Crystal, Symmetry, System, Functional, Surface energy [J m⁻²]
ZnSnSb2, I-42d, (105) surface, ML-r2SCAN+rVV10, 0.7
Sn2Pd5 (120), "Ibam, no. 72", -, ML-r²SCAN, 1.2
Zn2Ta (118), "I41/amd, no. 141", -, ML-r²SCAN, 2.0
C12H15ClN2O5 (3-10), "P-1, no. 2", -, ML-r2SCAN+rVV10, 0.2
Co4WTi5 (115), "P4/mmm, no. 123", -, ML-r²SCAN, 2.5
TlI (01-13), "P-3m1, no. 164", -, ML-r2SCAN+rVV10, 0.2
C12H9ClN2O (110), "P-1, no. 2", -, ML-r²SCAN, 0.1
Cs2ScZr5N8, Amm2, (011) surface, ML-r2SCAN+rVV10, 1.1